# ML estimates (not simulated directly)

NaLiAs2S4 (P1)
functional: ML-r2SCAN+rVV10
estimated bandgap: 1.46 eV

monoclinic BaSi₂O₅, (101̄) slab, from the bulk band edges
functional: ML-HSE06
ionization energy: 8.19 eV

ZrK₂As₂S₆ (P3̄, no. 147)
functional: ML-r2SCAN+rVV10
hole effective mass mp*: 1.60 mₑ

AlAs₀.₈₇₅P₀.₁₂₅–In₀.₁₈₇₅Ga₀.₈₁₂₅P₀.₈₁₂₅Sb₀.₁₈₇₅ heterointerface on GaAs(001)
functional: ML-HSE06 + SOC
remark: this method failed a lab check
valence band offset ΔEv (positive if lower in the second layer): -0.58 eV

Sc6Zn5Al (Cmmm)
functional: ML-r²SCAN
plasma frequency: 3.57 eV

AlSb/Al0.75Ga0.25Sb on Ge0.875Sn0.125(001)
functional: ML-HSE06 + SOC
remark: this method failed a lab check
conduction band offset ΔEc (positive if lower in the first layer): 0.02 eV

AlMgBO₄ (P1, no. 1)
functional: ML-r²SCAN
electronic part of the relative permittivity at the r²SCAN level: 2.74

In₂LiAgO₄ (I4̄2m, no. 121)
functional: ML-r²SCAN
estimated bandgap: 0.23 eV

Al₂Ba₅P₆ (Pbam, no. 55), point defect N_{P}
functional: ML-HSE06
remark: further charges may be stable
acceptor ionization energy (-1/0): 0.90 eV

Al₀.₈₇₅Ga₀.₁₂₅As₀.₀₆₂₅Sb₀.₉₃₇₅–CdSe₀.₆₈₇₅Te₀.₃₁₂₅ heterointerface on Al₀.₅₆₂₅Ga₀.₄₃₇₅Sb(001)
functional: ML-HSE06 + SOC
remark: this method failed a lab check
conduction band offset ΔEc (positive if lower in the first layer): -1.10 eV

GaP(110)/VCoSi interface
functional: ML-r2SCAN with HSE06 band edges
remark: this method failed a lab check
Schottky barrier Φn: 1.18 eV

Ge(001)/Ni₂In interface
functional: ML-r2SCAN with HSE06 band edges
remark: this method failed a lab check
Schottky barrier Φn: 0.57 eV

CoTiB (P4/nmm, no. 129), (110) slab
functional: ML-RPBE
Ead of H using RPBE: -0.86 eV

ZrNi/a-HfO₂ gate stack, with 4.5 interfacial O atoms per nm²
functional: ML-r²SCAN
remark: a learned potential made the glass
W_sep (unrelaxed): 3.78 J/m2

AlMgAsSe (Pmn2₁, no. 31), point defect Mgᵢ
functional: ML-r2SCAN with HSE06 band edges
remark: further charges may be stable
acceptor ionization energy (-1/0): 2.77 eV

Zn2HfSnO6 (P-1)
functional: ML-r²SCAN
electron effective mass m*: 0.34 mₑ